Neural-network predictions:

At the ML-r2SCAN+rVV10 with HSE06 band edges level, an orthorhombic AuSn4 (010) contact to orthorhombic CaCl2 (010) (remark: this method failed a lab check) shows an electron barrier of 3.05 eV.
At the ML-r2SCAN+rVV10 with HSE06 band edges level, I4/m Nb5Te4(100) on P-3m1 SrMg2N2(0001) (remark: this method failed a lab check) shows an electron barrier of 2.31 eV.
At the ML-r2SCAN+rVV10 with HSE06 band edges level, P63/mmc NbSe2(0001) on R-3m KPrTe2(10-14) (remark: this method failed a lab check; 4f levels left out) shows an electron barrier of 1.66 eV.
At the ML-r2SCAN+rVV10 with HSE06 band edges level, Pnma Ru2Si(001) on P63/mmc BN(0001) (remark: this method failed a lab check) shows an electron barrier of 2.75 eV.
According to ML-r2SCAN+rVV10 with HSE06 band edges, a hexagonal MoP (0001) contact to trigonal Mg4Nb2O9 (0001) (remark: this method failed a lab check) has an electron barrier of 0.70 eV.
At the ML-r2SCAN+rVV10 with HSE06 band edges level, a rhombohedral MoB2 (10-14) contact to orthorhombic Ag2GeS3 (100) (remark: this method failed a lab check) shows an electron barrier of 0.59 eV.
At the ML-r2SCAN+rVV10 with HSE06 band edges level, a hexagonal Ho (10-11) contact to cubic NaCl (110), coincidence cell 3 (remark: this method failed a lab check; 4f levels left out) shows an electron barrier of 0.87 eV.
According to ML-r2SCAN+rVV10 with HSE06 band edges, a hexagonal Re (0001) contact to cubic Li2Te (111) (remark: this method failed a lab check) has an electron barrier of 0.68 eV.
At the ML-r2SCAN+rVV10 with HSE06 band edges level, a cubic Au (111) contact to hexagonal AlN (11-20), coincidence cell 3 (remark: this method failed a lab check) shows an electron barrier of 3.14 eV.
According to ML-r2SCAN+rVV10 with HSE06 band edges, a cubic Co2MnSi (110) contact to rhombohedral InGaZnO4 (11-20) (remark: this method failed a lab check) has an electron barrier of 0.12 eV.
According to ML-r2SCAN+rVV10 with HSE06 band edges, Fm-3m Ir(110) on I-42d CuBS2(110) (remark: this method failed a lab check) has an electron barrier of 1.51 eV.
According to ML-r2SCAN+rVV10 with HSE06 band edges, a tetragonal Ti3Ge (100) contact to cubic KF (100) (remark: this method failed a lab check) has an electron barrier of 1.03 eV.
According to ML-r2SCAN+rVV10 with HSE06 band edges, a cubic LaPb3 (111) contact to monoclinic LiTa3O8 (010) (remark: this method failed a lab check) has an electron barrier of 0.44 eV.
According to ML-r2SCAN+rVV10 with HSE06 band edges, a TiSi2 (010) (Cmcm) contact to rhombohedral Sb2Te2Se (0001) (remark: this method failed a lab check) has an electron barrier of -0.39 eV.
According to ML-r2SCAN+rVV10 with HSE06 band edges, a cubic Al (111) contact to tetragonal InGaSb2 (100) [zincblende (110)] (remark: this method failed a lab check) has an electron barrier of -0.03 eV.
At the ML-r2SCAN+rVV10 with HSE06 band edges level, Fm-3m YB12(110) on Ibam SiS2(010) (remark: this method failed a lab check) shows an electron barrier of 1.39 eV.
According to ML-r2SCAN+rVV10 with HSE06 band edges, I41/amd YSi2(001) on P63mc BeO(0001)A (remark: this method failed a lab check) has an electron barrier of 4.50 eV.
According to ML-r2SCAN+rVV10 with HSE06 band edges, a cubic TiW (100) [bcc (100)] contact to PdO2 (110) (Pnnm) (remark: this method failed a lab check) has an electron barrier of 0.47 eV.
According to ML-r2SCAN+rVV10 with HSE06 band edges, a cubic Ta (110) contact to rhombohedral NaNO3 (11-20) (remark: this method failed a lab check) has an electron barrier of 1.13 eV.
At the ML-r2SCAN+rVV10 with HSE06 band edges level, a tetragonal W5Si3 (110) contact to tetragonal MgAs4 (100) (remark: this method failed a lab check) shows an electron barrier of 0.91 eV.
At the ML-r2SCAN+rVV10 with HSE06 band edges level, a cubic Al (100) contact to cubic IrSi (110) (remark: this method failed a lab check) shows an electron barrier of 0.64 eV.
At the ML-r2SCAN+rVV10 with HSE06 band edges level, Pm-3m TaIr3(100) on I4/mmm La2O2Te(103) (remark: this method failed a lab check) shows an electron barrier of 1.28 eV.
At the ML-r2SCAN+rVV10 with HSE06 band edges level, Pm-3m SmRh(100) on P42/mnm SnO2(100), fit 2 (remark: this method failed a lab check; 4f levels left out) shows an electron barrier of -0.71 eV.
At the ML-r2SCAN+rVV10 with HSE06 band edges level, a hexagonal YSi2 (11-20) contact to cubic ZnS (111)A (remark: this method failed a lab check) shows an electron barrier of 1.51 eV.